Estimated by a model fitted to DFT

| Crystal | Method | Interfacial work of separation [J m⁻²] |
|---|---|---|
| film of L12 VRh3(100) on Cu3Au-type VIr3(100) | estimated r2SCAN+rVV10 | 7.15 |